{"formula": "Mg2Ge (magnesium germanide)", "sg": "Fm-3m, cubic", "case": "substitutional niobium impurity at the germanium site (Nb_Ge)", "xc": "ML-HSE06 hybrid DFT", "remark": "further charges may be stable", "trap depth E_c − E_t (0/-) [eV]": 0.01}
{"formula": "La4Ga2O9 cuspidine", "case": "lanthanum-on-gallium antisite (La_Ga)", "xc": "ML-r²SCAN with HSE06 band edges", "remark": "further charges may be stable", "trap depth E_c − E_t (0/-) [eV]": 0.64}